Calculated results with some random noise added

GaN, pair made of cadmium replacing gallium and silicon replacing gallium by approximate hybrid DFT (HSE06) → binding energy E_b for (Cd_{Ga}–Si_{Ga})^{+1} from Cd_{Ga}^{0} + Si_{Ga}^{+1} (energy cost of separating the pair) 0.37 eV
ferroelectric orthorhombic HfO2, pair made of strontium replacing hafnium and tantalum replacing hafnium by approximate hybrid DFT (HSE06) → binding energy E_b for (Sr_{Hf}–Ta_{Hf})^{-1} from Sr_{Hf}^{-2} + Ta_{Hf}^{+1} (energy cost of separating the pair) 0.09 eV
beta-SiC, pair made of boron replacing carbon and nitrogen replacing carbon by approximate hybrid DFT (HSE06) → binding energy E_b for (B_{C}–N_{C})^{0} from B_{C}^{-1} + N_{C}^{+1} (energy cost of separating the pair) 0.41 eV
Si, pair made of substitutional carbon and a hydrogen interstitial defect by approximate hybrid DFT (HSE06) → binding energy E_b for (C_{Si}–H_{i})^{-1} from C_{Si}^{0} + H_{i}^{-1} (energy cost of separating the pair) 0.95 eV
α-Al2O3 (No. 167), pair made of carbon replacing oxygen and titanium replacing aluminum by approximate hybrid DFT (HSE06) → binding energy E_b for (C_{O}–Ti_{Al})^{+3} from C_{O}^{+2} + Ti_{Al}^{+1} (energy cost of separating the pair) -0.82 eV
alpha-quartz SiO2 (No. 154), pair made of fluorine replacing oxygen and fluorine replacing oxygen by approximate hybrid DFT (HSE06) → binding energy E_b for (F_{O}–F_{O})^{-2} from F_{O}^{-1} + F_{O}^{-1} (energy cost of separating the pair) -0.49 eV